Surrogate-model predictions

formula  space group  case  theory  remark  result
Hf0.5Zr0.5O2 in hafnia's polar orthorhombic form, with Hf and Zr in alternate (001) planes  -  Cd on Zr's site next to F on O's site  surrogate HSE06  -  association energy for Cd_Zr(-2) + F_O(-1) → Cd_Zr–F_O(-3) 0.84 eV
monoclinic HfO2  -  P substituting for Hf directly beside the Y-on-Hf substitution  ML-predicted HSE06  -  binding energy (positive if they attract) (P_Hf(-3) + Y_Hf(-1) → P_Hf–Y_Hf(-4)) -0.35 eV
corundum (Al2O3)  -  complex of a carbon atom occupying an aluminum site and indium replacing an aluminum atom  ML-estimated HSE06  -  association energy for C_Al(-3) + In_Al(-2) → C_Al–In_Al(-5) 2.41 eV
c-Si  -  P on the Si sublattice as a nearest neighbour of the Na interstitial  ML-HSE06  shallow levels aren't counted  energy of the +2/0 transition below the conduction band bottom 0.3 eV
β-Si3N4  -  nearest-neighbour pair of an empty N lattice site and Hf substituting for Si  ML-predicted HSE06  -  binding energy (positive if they attract) (Hf_Si(-1) + v_N(-2) → Hf_Si–v_N(-3)) 2.28 eV
fluorite CaF2  -  -1 state of Y substituting Ca and migrating via a Ca vacancy  ML-predicted r2SCAN  -  long-range migration barrier 2.77 eV
SrTiO3  -  interstitial Se atoms with charge +2, tetragonal  ML-estimated r2SCAN  -  migration barrier 1.12 eV
C  Fd-3m  complex of one Si atom in place of a host C atom and one Sb atom in place of a host C atom at nearest-neighbour separation  surrogate HSE06  shallow levels aren't counted  E_C − ε(+2/+1) 5.27 eV
ceria (CeO2)  Fm-3m  Lu on Ce's site next to interstitial vanadium (V, which isn't a vacancy)  ML-HSE06 hybrid DFT  -  binding energy E_b for neutral pair from neutral constituents (> 0 is attractive) 2.99 eV
InGaZnO4  P2/m  strontium at an indium site beside lanthanum substituting for zinc, an ordered alloy  surrogate HSE06  -  binding energy (positive if they attract) (La_Zn(+1) + Sr_In(-1) → La_Zn–Sr_In(0)) 0.34 eV
α-quartz SiO2  -  Zr on the Si sublattice next to Y on the Si sublattice  ML-predicted HSE06  -  defect-pair binding energy for Y_Si(-1) + Zr_Si(0) → Y_Si–Zr_Si(-1) -0.08 eV
wurtzite ZnO  -  substitutional aluminum on the zinc sublattice paired with interstitial lithium  ML-predicted HSE06  -  binding energy of the complex formed via Al_Zn(+1) + Li_i(+1) → Al_Zn–Li_i(+2) -0.59 eV
orthorhombic N$_{2}$OSi$_{2}$  No. 36  Na replacing Si complexed with a vanadium interstitial  estimated HSE06 hybrid DFT  -  E$_{bind}$ (positive = bound) for Na$_\text{Si}^{×}$ + vanadium$_\text{i}^{••}$ → (Na$_\text{Si}$–vanadium$_\text{i}$)$^{••}$ 3.29 eV
ZnTe  -  interstitial Se atom with charge +2, zinc-blende  ML-r2SCAN  -  migration enthalpy 0.65 eV
cubic Y2O3  Ia-3  Mn on the Y site paired with Se substituting for O  ML-predicted HSE06  shallow levels aren't counted  thermodynamic +3/+2 level above the valence band 0.87 eV
alpha-GaN  -  Cu-on-Ga substitution paired with Ca at a site normally held by Ga at nearest-neighbour distance  ML-HSE06  shallow levels aren't counted  -2/-3 level, VBM-referenced 2.38 eV
monoclinic ZrO2  P21/c  nearest-neighbor pair of a Se_O substitution and a Hf_Zr substitution  ML-HSE06  -  binding energy (positive if they attract) (Hf_Zr(0) + Se_O(+4) + h⁺ → Hf_Zr–Se_O(+5)) 0.07 eV
zinc-blende GaAs  F-43m  In in place of one Ga atom next to a Si atom occupying a Ga site  ML-estimated HSE06  -  binding energy (positive if they attract) (between neutral defects) 0.02 eV
wurtzite AlN  P63mc  Si on Al's site next to interstitial C  surrogate HSE06  -  pair binding energy for a Fermi level at the valence band's top -2.39 eV
β-Ga2O3  C2/m  nearest-neighbour pair of C occupying one O site and Nb at a site normally held by Ga  ML-HSE06  -  association energy for C_O(+4) + Nb_Ga(+2) → C_O–Nb_Ga(+6) -2.24 eV
rhombohedral LaAlO3  R-3c  Hf on La's site next to Zr on Al's site  ML-HSE06  -  binding energy, neutral complex from neutral partners 0.42 eV
h-BN  P63/mmc  B vacancy beside Ga on the B site  surrogate HSE06  -  energy gain upon Ga_B(0) + v_B(0) → Ga_B–v_B(0) 2.2 eV
4H-SiC  -  aluminum substituting for carbon paired with boron at a silicon site  ML-predicted HSE06  -  binding energy for Al_C(+2) + B_Si(-1) → Al_C–B_Si(+1) 2.62 eV
zinc-blende GaP  -  N on P's site next to Zr on Ga's site  ML-HSE06  -  binding energy when E_F lies at mid-gap 0.31 eV